compound & symmetry & theory & result \\
\hline
C$_{6}$H$_{14}$Cl$_{6}$As$_{2}$Pt & R-3m & ML-r²SCAN+rVV10 & electron density of states mass 4.1 m_e \\
Hf$_{6}$CoN$_{4}$ & Cmcm & ML-DFT (r2SCAN) & size of the spin polarisation at Fermi level 2.1 % \\